Surrogate-model predictions

According to estimated r2SCAN, interstitial I with charge +3 in C (diamond-cubic) has a kinetic barrier to long-range diffusion of 5.96 eV.
At the surrogate r2SCAN level, interstitial Cu atoms carrying total charge +2 in SiC (4H) shows a migration barrier of 1.76 eV.
According to ML-estimated r2SCAN, mobile interstitial Fe [+2] in ZrO2 (monoclinic) has a migration barrier of 3.1 eV.
At the ML-HSE06 level, the +1 state of interstitially diffusing Cr in HfO2 (Pca21) (polar orthorhombic) shows a kinetic barrier to long-range diffusion of 2.4 eV.
At the ML-HSE06 level, the +2 state of mobile interstitial Sn in Y3Al5O12 (garnet) shows a kinetic barrier to long-range diffusion of 1.15 eV.
According to surrogate HSE06, the 0 state of interstitial Ni in SiGe (F-43m) (ordered zinc-blende) has a hopping barrier for long-range diffusion of 0.5 eV.
According to surrogate HSE06, S substituting Te and migrating via a Te vacancy, q = -2 in zinc-blende CdTe has an activation energy for migration of 1.93 eV.
According to estimated r2SCAN, migration of interstitial Ge in ZnS (F-43m) (zinc-blende, charge 0) has a migration barrier of 0.81 eV.